Machine-learning estimates, not calculations

Q: What does ML-hybrid DFT (HSE06) give for the iodine–beryllium complex (I_O–Be_Sr) in antiferrodistortive strontium titanate?
A: The binding energy (positive if they attract) (between neutral defects) is 0.99 eV.

Task: estimate the surrogate hybrid DFT (HSE06) result for the lutetium–fluorine complex (Lu_Hf–F_O) in hafnium oxide (Pca2_1, orthorhombic).
Answer: binding energy (positive if they attract) (F_O(+1) + Lu_Hf(0) → F_O–Lu_Hf(+1)) 0.24 eV

Q: What does ML-estimated hybrid DFT (HSE06) give for the antimony–sulfur complex (Sb_Zn–S_O) in wurtzite zinc oxide?
A: The binding energy (positive if they attract) (S_O(0) + Sb_Zn(+2) → S_O–Sb_Zn(+2)) is 0.01 eV.

Task: estimate the ML-estimated hybrid DFT (HSE06) result for the nitrogen–carbon complex (N_O–C_In) in bixbyite indium oxide (remark: shallow levels aren't counted).
Answer: transition level above valence band (+4/+3) 1.24 eV

Task: estimate the surrogate hybrid DFT (HSE06) result for the tellurium–boron complex (Te_C–B_C) in 4H-silicon carbide (remark: shallow levels aren't counted).
Answer: transition level above valence band (+2/+1) 0.04 eV

Task: estimate the surrogate DFT (r2SCAN) result for boron hopping between interstitial positions in germanium dioxide (P3_121, trigonal) (α-quartz, singly positive).
Answer: migration barrier 1.28 eV

Q: What does ML-predicted hybrid DFT (HSE06) give for the yttrium–aluminum complex (Y_Ti–Al_Ti) in rutile titanium dioxide (remark: shallow levels aren't counted)?
A: The transition level above valence band (0/-2) is 0.69 eV.

Q: What does estimated hybrid DFT (HSE06) give for S on Si's site next to interstitial vanadium (V, which isn't a vacancy) in diamond cubic Si (Fd-3m)?
A: The binding energy (positive if they attract) (S_Si(0) + vanadium_i(+1) → S_Si–vanadium_i(+1)) is 1.6 eV.

Q: What does ML-hybrid DFT (HSE06) give for In on Si's site next to Sn on Si's site in β-Si3N4 (P63/m) (remark: shallow levels aren't counted)?
A: The transition level above valence band (0/-1) is 0.6 eV.

Q: What does ML-DFT (r2SCAN) give for Pd migration by the interstitial mechanism in ZrO2 (P42/nmc) (tetragonal, charge +3)?
A: The migration barrier is 2.31 eV.

Task: estimate the ML-predicted hybrid DFT (HSE06) result for Mo on Ga's site next to a vacancy of Ga in CuAu-I ordered InGaAs2 (P-4m2) (an ordered alloy) (remark: shallow levels aren't counted).
Answer: transition level above valence band (-1/-2) 0.37 eV

Q: What does estimated DFT (r2SCAN) give for boron hopping between interstitial positions in gallium antimonide (F-43m, cubic) (zinc-blende, singly negative)?
A: The migration barrier is 0.71 eV.